# Machine-learning estimates

Within ML-DFT (r2SCAN), amorphous SiO2/HfO2 with an oxide layer of 50% Al and 50% Ga (remark: a learned potential made the glass; this method failed a lab check; the HfO2 is largely crystalline) is found to have a V$_{t}$ shift of 0.17 V. Within ML-DFT (r2SCAN), amorphous SiO2/HfO2 with an oxide layer of Ta, at 10.9×10¹⁴ cations/cm² (remark: a learned potential made the glass; this method failed a lab check; the HfO2 is largely crystalline) is found to have a V$_{t}$ shift of -0.22 V. Within ML-DFT (r2SCAN), amorphous SiO2/HfO2 with an oxide layer of 50% La and 50% Ti (remark: a learned potential made the glass; this method failed a lab check; the HfO2 is largely crystalline) is found to have a V$_{t}$ shift of -0.35 V. Within ML-DFT (r2SCAN), amorphous SiO2/HfO2 with an oxide layer of 50% Ca and 50% Ge (remark: a learned potential made the glass; this method failed a lab check; the HfO2 is largely crystalline) is found to have a V$_{t}$ shift of -0.47 V.